Machine-learning estimates, not calculations

Task: estimate the ML-predicted HSE06 hybrid DFT result for Ga on Se's site next to interstitial Na in zinc-blende ZnSe in F-43m.
Answer: binding energy (positive if they attract) (Ga_Se(-1) + Na_i(+1) → Ga_Se–Na_i(0)) 0.68 eV